Surrogate-model predictions

With ML-HSE06 hybrid DFT, we obtain for the Ag_Al–Lu_Al complex in theta-Al₂O₃ (C2/m, #12) (remark: shallow levels aren't counted) a (0/−1) acceptor level above the valence band of 1.4 eV. Calculations on Bi on Si's site next to interstitial F in 4H-SiC (P63mc) with ML-predicted HSE06 hybrid DFT (remark: shallow levels aren't counted) yield a (0/−2) transition level above the valence band of 2.81 eV. With ML-HSE06 hybrid DFT, we obtain for the Y_Mg–Hᵢ complex in MgO (remark: shallow levels aren't counted) a (+2/0) transition level above the valence band of 4.11 eV. Calculations on Ba on Hf's site next to La on Hf's site in monoclinic HfO2 (P21/c) with ML-HSE06 hybrid DFT (remark: shallow levels aren't counted) yield a (+1/0) donor level above the valence band of 0.48 eV. With ML-estimated HSE06 hybrid DFT, we obtain for the N_O–Mnᵢ complex in bixbyite In₂O₃ (Ia3̄, #206) (remark: shallow levels aren't counted) a (+1/0) donor level above the valence band of 2.48 eV. With ML-HSE06 hybrid DFT, we obtain for the Be_Ga–Crᵢ complex in monoclinic Ga₂O₃ (remark: shallow levels aren't counted) a (+2/+1) double donor level above the valence band of 1.95 eV. With ML-HSE06 hybrid DFT, we obtain for C on Zr's site next to W on Zr's site in monoclinic ZrO2 (P21/c) (remark: shallow levels aren't counted) a (0/−1) acceptor level above the valence band of 4.02 eV. With ML-HSE06 hybrid DFT, we obtain for the Si_O–Naᵢ complex in α-quartz SiO₂ (P3₂21, #154) (remark: shallow levels aren't counted) a (+1/0) donor level above the valence band of 3.8 eV.